ZrO2–SiO2–SnO2–In2O3 glass (69.4 mol% ZrO2, 19.7 mol% SiO2, 7.3 mol% SnO2, 3.6 mol% In2O3)
functional: ML-r2SCAN+rVV10
remark: a learned potential made the glass
Young's modulus E: 120 GPa

Si0.63Mg0.15Zr0.12Al0.1O0.72N0.72 glass
functional: ML-r2SCAN+rVV10
remark: a learned potential made the glass
Young's modulus E: 156 GPa

Ge4Se96 glass (at.%)
functional: ML-r2SCAN+rVV10
remark: a learned potential made the glass
Young's modulus E: 11.5 GPa

Ga2O3–ZnO–In2O3–Al2O3 glass (33.1 mol% Ga2O3, 42.5 mol% ZnO, 14.2 mol% In2O3, 10.2 mol% Al2O3)
functional: ML-r2SCAN+rVV10
remark: a learned potential made the glass
Young's modulus E: 107 GPa

Ge46Te50Se4 glass (at.%)
functional: ML-r2SCAN+rVV10
remark: a learned potential made the glass
Young's modulus E: 27.7 GPa

B0.56Si0.44O0.35N0.91 glass
functional: ML-r2SCAN+rVV10
remark: a learned potential made the glass
Young's modulus E: 146 GPa

Ni56Ir30B14 glass (at.%)
functional: ML-DFT (r2SCAN)
remark: a learned potential made the glass; the modulus is about 15% above a fully relaxed glass's
Young's modulus E: 143 GPa

SnO2–Al2O3–Ga2O3 glass (85.7 mol% SnO2, 10.9 mol% Al2O3, 3.4 mol% Ga2O3)
functional: ML-r2SCAN+rVV10
remark: a learned potential made the glass
Young's modulus E: 137 GPa

In11Sb5S84 glass (at.%)
functional: ML-r2SCAN+rVV10
remark: a learned potential made the glass
Young's modulus E: 16.5 GPa

Ti62Zn38 glass (at.%)
functional: ML-DFT (r2SCAN)
remark: a learned potential made the glass; the modulus is about 15% above a fully relaxed glass's
Young's modulus E: 99 GPa

Hf41Mo37La22 glass (at.%)
functional: ML-DFT (r2SCAN)
remark: a learned potential made the glass; the modulus is about 15% above a fully relaxed glass's
Young's modulus E: 61 GPa

Ga2O3–In2O3–ZnO–SnO2 glass (42 mol% Ga2O3, 26.1 mol% In2O3, 15.1 mol% ZnO, 16.8 mol% SnO2)
functional: ML-r2SCAN+rVV10
remark: a learned potential made the glass
Young's modulus E: 114 GPa